Output of a DFT surrogate for possibly hypothetical materials:

compound & space group & functional & optical dielectric constant \\
\hline
NaUO$_2$(NO$_3$)$_3$ & R$\bar{3}$c & ML-DFT (r2SCAN) & 2.4 \\
Cs$_2$BaH$_4$ & I4/mmm & ML-DFT (r2SCAN) & 3.0 \\